Properties predicted by machine learning for possibly hypothetical materials

When Ba2Sr2BeO5 [Pmc21] is calculated with ML-r²SCAN, the predicted rate of change of the minimum vertical gap with the natural logarithm of volume is -0.91 eV.
We ran ML-r²SCAN on BiPdBr₇ [P2₁/c] and found that its predicted rate of change of the minimum vertical gap with the natural logarithm of volume is 0.94 eV.
We ran ML-r²SCAN on CdSb₂ [C2/c] and found that its predicted rate of change of the minimum vertical gap with the natural logarithm of volume is -1.64 eV.
We ran ML-r²SCAN+rVV10 on Nb₈S₇I₂₄O [P2₁/c] and found that its predicted rate of change of the minimum vertical gap with the natural logarithm of volume is 0.51 eV.
When NaSrGaO3 [Pna21] is calculated with ML-r²SCAN, the predicted rate of change of the minimum vertical gap with the natural logarithm of volume is -3.96 eV.
When MgZnCoF₆ [C2/c] is calculated with ML-r²SCAN+U, the predicted rate of change of the minimum vertical gap with the natural logarithm of volume is 0.97 eV.
We ran ML-r²SCAN on CrO₃ [P6₃22] and found that its predicted rate of change of the minimum vertical gap with the natural logarithm of volume is 0.03 eV.
When CoIn₂TeSe₃ [P1] is calculated with ML-r²SCAN+rVV10, the predicted rate of change of the minimum vertical gap with the natural logarithm of volume is 0.45 eV.